Approximate values: calculated results with some random noise added.

Evaluating the conduction band discontinuity ΔEc (positive if higher in Hg₀.₃₇₅Mg₀.₆₂₅Se) for a HgCdSe (Hg content 12.5%)/HgMgSe (Hg content 37.5%) heterostructure (substrate: ZnTe(001)) with approximate HSE06 + SOC gives about 0.43 eV.
For an InAsP (P content 31.25%)/CdSSe (Se content 31.25%) heterostructure (substrate: InP(110)) (remark: this method failed a lab check: barrier for electrons), we find the approximate HSE06 + SOC conduction band discontinuity ΔEc (positive if higher in CdS₀.₆₈₇₅Se₀.₃₁₂₅) to be about -0.4 eV.
Our approximate dielectric-dependent hybrid + SOC estimate of the conduction band discontinuity ΔEc (positive if higher in La₀.₅Bi₀.₅ScO₃) for Ba0.5Ca0.5SnO3/La0.5Bi0.5ScO3 on BaSnO3(001) (remark: this method failed a lab check: barrier for electrons) is about 1.6 eV.
The approximate HSE06 + SOC value of the conduction band discontinuity ΔEc (positive if higher in Al₀.₁₈₇₅Ga₀.₈₁₂₅Sb) for an AlGaSb (Al content 37.5%)/AlGaSb (Al content 18.75%) heterostructure (substrate: GaSb(001)) is -0.27 eV.
The approximate dielectric-dependent hybrid + SOC conduction band discontinuity ΔEc (positive if higher in LaInO₃) for a Sr₀.₅Pb₀.₅SnO₃/LaInO₃ heterostructure (substrate: NdScO₃(001)) (remark: this method failed a lab check: barrier for electrons) is about 1.42 eV.
Our approximate HSE06 + SOC estimate of the conduction band discontinuity ΔEc (positive if higher in Si₀.₆₅₆₂₅Ge₀.₃₄₃₇₅) for Si0.9375Ge0.0625/Si0.65625Ge0.34375 on Si(001) is about 0.00 eV.
